Estimated by a model fitted to DFT

1. monoclinic Ga2O3, Li–Cl complex (Li_{i}–Cl_{i}): estimated HSE06 hybrid DFT association energy for Cl_{i}^0 + Li_{i}^+1 ⇌ (Cl_{i}–Li_{i})^+1 (isolated defects minus complex) 0.28 eV